Approximate values from a learned model for materials that may not exist

Within ML-r2SCAN+rVV10, the L12 VRh3 (111)/cubic C (110) interface (remark: this method failed a lab check) is found to have a work of separation per unit area of 5.37 J m⁻².
Within ML-r2SCAN+rVV10, the tetragonal InGaSb2 (100) [zincblende (110)]/rhombohedral RbSmS2 (10-11) interface (remark: this method failed a lab check) is found to have a work of separation per unit area of 0.38 J m⁻².
the rutile IrO2 (110)/rhombohedral RhF3 (10-14) interface was studied in ML-r2SCAN+rVV10 (remark: this method failed a lab check), where its work of separation per unit area equals 2.69 J m⁻².
Within ML-r2SCAN+rVV10, Fm-3m TbAs(100) on R-3c LaCuO3(10-14) (remark: this method failed a lab check) is found to have a work of separation per unit area of 2.71 J m⁻².
Within ML-r2SCAN+rVV10, the tetragonal Ba2Nb5O9 (001)/trigonal MgAl2C2 (0001) interface (remark: this method failed a lab check) is found to have a work of separation per unit area of 1.49 J m⁻².
Within ML-r2SCAN+rVV10, the cubic InAs (110)/trigonal SiO2 (10-10) interface (remark: this method failed a lab check) is found to have a work of separation per unit area of 1.39 J m⁻².
Within ML-r2SCAN+rVV10, Pm-3m BaZrO3(100) on R-3m AgInO2(01-12) (remark: this method failed a lab check) is found to have a work of separation per unit area of 1.36 J m⁻².
Within ML-r2SCAN+rVV10, the triclinic HfZrO4 (001) [baddeleyite (001)]/monoclinic ZnV2O6 (001) interface (remark: this method failed a lab check) is found to have a work of separation per unit area of 1.59 J m⁻².